Crystal	Symmetry	Case	Functional	Remark	(0/+1) level relative to the valence band maximum [eV]
Ag3NbS4	P-43m	S-site Cl	ML-hybrid DFT (HSE06)	further charges may be stable	1.34